Estimates for ideal, clean interfaces

When hexagonal ZrB$_2$ (11$\bar{2}$0) covered by CsCl-type PrHg (100) is calculated with ML-estimated r2SCAN+rVV10, the ideal work of separation is 3.17 J/m^2.

We ran ML-estimated r2SCAN+rVV10 on P63/mmc Ti3AlC2(0001) on C2/m Ga4GeO8(001) (remark: this method failed a lab check: work of separation) and found that its ideal work of separation is 4.23 J/m^2.

When orthorhombic NaAlF$_4$ (010) covered by rhombohedral Fe$_2$O$_3$ (10$\bar{1}$1) is calculated with ML-estimated r2SCAN+rVV10, the ideal work of separation is 0.41 J/m^2.

We ran ML-estimated r2SCAN+rVV10 on cubic Na$_2$S (111) covered by L12 ScRh$_3$ (100) (remark: this method failed a lab check: work of separation) and found that its ideal work of separation is 0.82 J/m^2.

We ran ML-estimated r2SCAN+rVV10 on trigonal Si$_3$N$_4$ (10$\bar{1}$0) covered by orthorhombic RuB$_2$ (110) (remark: this method failed a lab check: work of separation) and found that its ideal work of separation is 2.46 J/m^2.

When monoclinic Nb$_6$C$_5$ (110) covered by tetragonal WSi$_2$ (001) is calculated with ML-estimated r2SCAN+rVV10, the ideal work of separation is 3.39 J/m^2.

When cubic AlAs (110) covered by cubic ZnAl$_2$O$_4$ (110) is calculated with ML-estimated r2SCAN+rVV10, the ideal work of separation is 1.69 J/m^2.

We ran ML-estimated r2SCAN+rVV10 on rhombohedral ZnSnF$_6$ (01$\bar{1}$2) covered by rhombohedral NiS (10$\bar{1}$1) (remark: this method failed a lab check: work of separation) and found that its ideal work of separation is 0.51 J/m^2.

We ran ML-estimated r2SCAN+rVV10 on 4H SiC (10$\bar{1}$0) covered by chalcopyrite CaGeN$_2$ (110) and found that its ideal work of separation is 2.16 J/m^2.

When I-42d CuPN2(101) on P42/mnm FeGa3(001) is calculated with ML-estimated r2SCAN+rVV10, the ideal work of separation is 2.46 J/m^2.

We ran ML-estimated r2SCAN+rVV10 on wurtz-stannite Cu$_2$HgSiS$_4$ (110) covered by cubic ScN (100) and found that its ideal work of separation is 0.54 J/m^2.

When CsCl-type PrCd (100) covered by cubic TaN (100) is calculated with ML-estimated r2SCAN+rVV10, the ideal work of separation is 2.04 J/m^2.

When Co (0001) on Ga-terminated Ti$_2$GaC (0001) is calculated with ML-estimated r2SCAN+rVV10 (remark: this method has passed no lab check, and failed one on pairs that react), the ideal work of separation is 3.87 J/m^2.

When I4/m Hf5Te4(110) on Pm-3m Cu3Au(100) is calculated with ML-estimated r2SCAN+rVV10, the ideal work of separation is 1.84 J/m^2.

We ran ML-estimated r2SCAN+rVV10 on mullite-type Bi$_2$Al$_4$O$_9$ (010) covered by cubic ScPt$_3$ (110) (remark: this method failed a lab check: work of separation) and found that its ideal work of separation is 1.4 J/m^2.

We ran ML-estimated r2SCAN+rVV10 on orthorhombic BaGeO$_3$ (001) covered by tetragonal MoO$_2$ (100) (remark: this method failed a lab check: work of separation) and found that its ideal work of separation is 0.5 J/m^2.

When cubic NaBr (100) covered by cubic TiPtSn (110) is calculated with ML-estimated r2SCAN+rVV10, the ideal work of separation is 0.53 J/m^2.

When Os(0001) on Sc-ended ScB2(11−21) (aluminium diboride structure) is calculated with ML-estimated r2SCAN+rVV10 (remark: this method has passed no lab check, and failed one on pairs that react), the ideal work of separation is 3.08 J/m^2.

When rock-salt LiF (100) covered by half-Heusler VFeSb (100) is calculated with ML-estimated r2SCAN+rVV10, the ideal work of separation is 0.51 J/m^2.

We ran ML-estimated r2SCAN+rVV10 on Pd (001) on Ga-terminated Ti$_2$GaC (0001) (remark: this method has passed no lab check, and failed one on pairs that react) and found that its ideal work of separation is 4.58 J/m^2.

When half-Heusler TaRuSb (110) covered by rock-salt LiF (100) is calculated with ML-estimated r2SCAN+rVV10, the ideal work of separation is 0.52 J/m^2.

We ran ML-estimated r2SCAN+rVV10 on orthorhombic PtGe (001) covered by fcc Pb (110) and found that its ideal work of separation is 1.45 J/m^2.

We ran ML-estimated r2SCAN+rVV10 on tetragonal CdSnP$_2$ (110) covered by tetragonal AgInS$_2$ (110) and found that its ideal work of separation is 1.3 J/m^2.

When hexagonal WB$_2$ (10$\bar{1}$2) covered by hexagonal Co (10$\bar{1}$1) is calculated with ML-estimated r2SCAN+rVV10, the ideal work of separation is 4 J/m^2.